Estimates for ideal, clean interfaces

ML-r2SCAN+rVV10 run on cubic AuZn (111)/Cu3Au-type HfIr3 (100) stack finished: W_sep = 3.86 J m-2
ML-r2SCAN+rVV10 run on K (110)/thortveitite-structured Sc2Si2O7 (110) interface (remark: this method failed a lab check: a work of adhesion's change between two substrates) finished: W_sep = 0.51 J m-2
ML-r2SCAN+rVV10 run on Fd-3m SrPd2(100) on Fm-3m CoSi2(111) finished: W_sep = 2.64 J m-2
ML-r2SCAN+rVV10 run on tetragonal Zr3Si (100)/layered perovskite Ca3Ti2O7 (100) stack (remark: this method failed a lab check: work of separation) finished: W_sep = 2.09 J m-2